SrLaAgTe2S (No. 63)
functional: ML-r2SCAN+rVV10 shifted to the HSE06 gap
birefringence at long wavelengths: 0.060